{"formula": "P63mc ZnO(11-20) on P4/nmm SrHCl(001), fit 2", "xc": "ML-r2SCAN+rVV10 with HSE06 band edges", "barrier height for holes going from ZnO to SrHCl [eV]": -0.03}
{"formula": "Ca₅MgGa₂SnPN₉", "sg": "#143", "xc": "ML-DFT-HSE06", "estimated VBM–CBM gap [eV]": 2.88}
{"formula": "manganese cobalt tin carbide Mn₂CoSnC", "sg": "#123", "xc": "ML-DFT-r2SCAN", "formation enthalpy [eV/atom]": 0.01}
{"formula": "NiAl2O4", "sg": "Cm", "xc": "ML-r2SCAN+U", "bulk modulus B [GPa]": 216}